According to ML-r²SCAN and HSE06, Ba(O2)3 (C2/c) has an optical permittivity ε_opt of 3.67.

At the ML-DFT-HSE06 level, CaLa2C6 (P21/c) shows an optical permittivity ε_opt of 7.12.

At the ML-DFT-HSE06 level, Ge2TeSe (P-1) shows an optical permittivity ε_opt of 17.5.

At the ML-DFT-r2SCAN level, Si3AsBr2 (C2/m) shows an electronic part of the relative permittivity at the r²SCAN level of 6.41.

At the ML-DFT-r2SCAN level, SbSiS3 (R-3) shows an optical permittivity ε_opt of 8.4.

At the ML-DFT-r2SCAN level, Al2Pd2O7 (Fd-3m) shows an electronic part of the relative permittivity at the r²SCAN level of 7.53.

According to ML-r²SCAN+U and PBEsol+U, CuScTiO4 (C2/m) has an optical permittivity ε_opt of 6.47.

At the ML-r²SCAN and r²SCAN+rVV10 level, Ga2Sb2SeO11 (Cm) shows an optical permittivity ε_opt of 4.12.

At the ML-DFT-r2SCAN level, SrHfGeO5 (C2/c) shows an optical permittivity ε_opt of 3.51.

At the ML-DFT-HSE06 level, MgNb2V2O8 (Pbcm) shows an optical permittivity ε_opt of 5.50.

According to ML-r²SCAN and r²SCAN+rVV10, Ba2SiHg2GeTe8 (P63mc) has an optical permittivity ε_opt of 9.8.

At the ML-DFT-r2SCAN level, KMgBO3 (P213) shows an optical permittivity ε_opt of 2.38.

According to ML-DFT-r2SCAN, Ac2ONBr (I-4m2) has an optical permittivity ε_opt of 4.92.

At the ML-DFT-r2SCAN level, HfGe3O8 (P1) shows an electronic part of the relative permittivity at the r²SCAN level of 3.37.

At the ML-DFT-r2SCAN level, Al2Bi3AsSe3S6 (Cmm2) shows an electronic part of the relative permittivity at the r²SCAN level of 9.5.

According to ML-r²SCAN and HSE06, Sn3GeO4 (P1) has an optical permittivity ε_opt of 6.32.